formula & symmetry & case & method & remark & result \\
\hline
La1 Mn2 S9 V2 & C2, monoclinic & v$_{La}$ migration, ion charge: 2, path: the easiest & ML-HSE06 on a learned potential's paths & - & activation barrier for hopping 1.67 eV \\
S8 Sc1 Y6 & Fm-3m, cubic & - & ML-r2SCAN+rVV10 & - & incompressibility 90 GPa \\
P4/nmm BiOI(001) on Fm-3m GeTe(100) & - & - & ML-r2SCAN+rVV10 & this method failed a lab check & work of interfacial separation 0.28 J m⁻² \\
In4 K3 Ru4 & I-43m, cubic & - & ML-hybrid DFT (HSE06) & - & predicted E$_{g}$ 0.00 eV \\
Au(111)/1L-ZrSe$_{2}$ & - & - & ML-r2SCAN+rVV10 with HSE06 band edges & this method failed a lab check & φ$_{Bn}$ 0.26 eV \\
Ag2 Se1 Sr1 Te1 & I4cm, tetragonal & - & ML-r2SCAN+rVV10 & - & m$_{e}$* 0.188 m_e \\
Au2 Hf2 Ir1 La1 Ni3 & R-3m, rhombohedral & - & ML-DFT (r2SCAN) & - & free-carrier plasma frequency 2.97 eV \\
amorphous SiO$_{2}$-Al$_{2}$O$_{3}$-B$_{2}$O$_{3}$ (23.4 mol% Al$_{2}$O$_{3}$ and 3.2 mol% B$_{2}$O$_{3}$, balance SiO$_{2}$) & - & - & ML-r2SCAN+rVV10 & a learned potential made the glass & density 2.41 g/cc \\
Mn1 P5 Si4 & P1, triclinic & - & ML-DFT (r2SCAN) & - & static dielectric constant κ 23.6 \\
cubic Mo$_{3}$Ge(110)/cubic BAs(110) & - & - & ML-r2SCAN+rVV10 with HSE06 band edges & this method failed a lab check & φ$_{Bn}$ 1.31 eV \\
Al4 Sn4 Y3 & Immm, orthorhombic & - & ML-DFT (r2SCAN) & - & enthalpy of formation -0.38 eV per atom \\
WRh3 on β-Ga2O3(010) & - & - & ML-r2SCAN with HSE06 band edges & this method failed a lab check & φ$_{Bn}$ 0.82 eV \\
O6 Ru1 Si1 Zn1 & P4$_{2}$nm, tetragonal & at 300 K & ML-DFT (r2SCAN) & - & κ$_{lat}$ without phonon-isotope scattering 8.0 W/m-K \\
Ac1 Li1 S2 & C2/c, monoclinic & (1 1 0) facet & ML-DFT (r2SCAN) & - & E$_{vac}$ − E$_{VBM}$ 5.28 eV \\
Cd1 Hg2 Te3 & P4$_{3}$32, cubic & at 300 K & ML-r2SCAN+rVV10 & - & κ$_{lat}$ without phonon-isotope scattering 0.45 W/m-K \\
O8 Rb1 S2 Sc1 & C2/m, monoclinic & - & ML-DFT (r2SCAN) & - & static dielectric constant κ 7.2 \\
Nb(100)/1L-MoSSe (Se side down) & - & - & ML-r2SCAN+rVV10 with HSE06 band edges & this method failed a lab check & φ$_{Bn}$ 0.82 eV \\
diamond(110) contacted by Pd & - & - & ML-DFT (r2SCAN) & - & areal energy density of the interface 3.78 J m⁻² \\
film of hexagonal AuSn(0001) on rhombohedral AlF$_{3}$(10-11) & - & - & ML-r2SCAN+rVV10 & this method failed a lab check & work of interfacial separation 0.31 J m⁻² \\
Re1 Rh1 Sn1 Ti1 & F-43m, cubic & - & ML-r2SCAN, from the Fermi surface & - & mean free-carrier plasma frequency ω$_{pl}$ 1.01 eV \\
Ca3Pd2Sn2 & Pbcm & (210) surface & ML-DFT-PBEsol & - & work function Φ 3.35 eV \\
Cu6 Mn5 Mo1 & Immm, orthorhombic & - & ML-DFT (r2SCAN) & - & enthalpy of formation 0.03 eV per atom \\
Sn3Ir2Te3 & R-3 & - & ML-DFT (r2SCAN) & - & high-frequency dielectric constant ε$_{∞}$ 16.1 \\
P4 Sc1 Ti1 Zr2 & P2/m, monoclinic & - & ML-DFT (r2SCAN) & - & free-carrier plasma frequency 4.80 eV \\